Q: What does ML-HSE06 with spin–orbit coupling give for the junction between MgS and Hg0.125Zn0.4375Cd0.0625Mg0.375Se on InAs(001) (remark: this method failed a lab check)?
A: The Ec(Hg0.125Zn0.4375Cd0.0625Mg0.375Se) - Ec(MgS) is -0.95 eV.

Task: estimate the ML model of the study of adsorption in HSE06 (starting from r2SCAN+rVV10's structures) result for the (123) surface of SrFe2B6 (Immm).
Answer: HSE06 ΔE_ads(H) -1.02 eV